Estimates for ideal, clean interfaces

Formula	Functional	Remark	Result
hexagonal ruthenium(10-11)/cubic magnesium stannide (111) junction	ML-estimated r²SCAN+rVV10	this method failed a lab check: work of separation	separation work 2.41 J/m2
orthorhombic Ir2Si(010)/γ-Sr2GeSe4(010) junction	ML-estimated r²SCAN+rVV10	this method failed a lab check: work of separation	separation work 1.08 J/m2
hexagonal YCu5(10-10)/orthorhombic Ag3Sn(100) junction	ML-estimated r²SCAN+rVV10	-	separation work 2.22 J/m2
Pm-3m YZn(110) on Im-3m V(110)	ML-estimated r²SCAN+rVV10	-	separation work 3.17 J/m2
orthorhombic platinum dioxide (110)/rhombohedral calcium cyanamide (01-12) junction	ML-estimated r²SCAN+rVV10	-	separation work 1.22 J/m2
P42/mnm MoO2(001) on P-3m1 ZrTe2(0001)	ML-estimated r²SCAN+rVV10	-	separation work 0.8 J/m2
Fm-3m Ir2P(110) on Pnna BiNbO4(010)	ML-estimated r²SCAN+rVV10	this method failed a lab check: work of separation	separation work 0.74 J/m2
orthorhombic Pd7Se4(010)/hexagonal Nb5N6(10-10) junction	ML-estimated r²SCAN+rVV10	-	separation work 2.85 J/m2
tetragonal titanium aluminide (101)/body-centered cubic niobium(100) junction	ML-estimated r²SCAN+rVV10	-	separation work 3.49 J/m2
cubic actinium dihydride (110)/hexagonal Ba4Ta2O9(0001) junction	ML-estimated r²SCAN+rVV10	this method failed a lab check: work of separation	separation work 0.93 J/m2
L12 trinickel silicide (110)/hexagonal Nb3S4(10-10) junction	ML-estimated r²SCAN+rVV10	-	separation work 2.69 J/m2
face-centered cubic gold(100)/tetragonal zirconium monosulfide (001) junction	ML-estimated r²SCAN+rVV10	-	separation work 1.08 J/m2
C2/c LaNbO4(110) on P-3m1 Nd2O3(0001)	ML-estimated r²SCAN+rVV10	-	separation work 1.2 J/m2
cubic vanadium nitride (100)/rhombohedral Ge4As2Te7(0001) junction	ML-estimated r²SCAN+rVV10	this method failed a lab check: work of separation	separation work 0.66 J/m2
face-centered cubic rhodium(111)/cubic YIr2(111) junction	ML-estimated r²SCAN+rVV10	-	separation work 4.35 J/m2
calcium(111) coating on corundum-type gallium oxide (0001)	ML-estimated r²SCAN+rVV10	this method failed a lab check: a work of adhesion's change between two substrates	ideal work of separation (W_sep) 2.51 J/m2
hexagonal dysprosium(10-10)/orthorhombic Ru2Si(100) junction	ML-estimated r²SCAN+rVV10	-	separation work 4.31 J/m2
cubic ruthenium aluminide (110)/fluorite-type dysprosium dihydride (110) junction	ML-estimated r²SCAN+rVV10	-	separation work 2.39 J/m2
cubic V3Ge(110)/hexagonal Sc5Ge3(10-10) junction	ML-estimated r²SCAN+rVV10	-	separation work 3.57 J/m2
cubic V3Sb(100)/rhombohedral sodium azide (11-20) junction	ML-estimated r²SCAN+rVV10	this method failed a lab check: work of separation	separation work 0.95 J/m2
orthorhombic Nb5B6(010)/orthorhombic AuSn4(010) junction	ML-estimated r²SCAN+rVV10	-	separation work 2.96 J/m2
R-3m LiPb(11-20) on Cmcm Zr3AlN(021)	ML-estimated r²SCAN+rVV10	-	separation work 1.89 J/m2
P63/mmc Ta2AlC(0001) on I4/mmm Cs2HgO2(110)	ML-estimated r²SCAN+rVV10	this method failed a lab check: work of separation	separation work 2.64 J/m2
Fd-3m ZrMo2(111) on P-3m1 MgI2(0001)	ML-estimated r²SCAN+rVV10	this method failed a lab check: work of separation	separation work 0.6 J/m2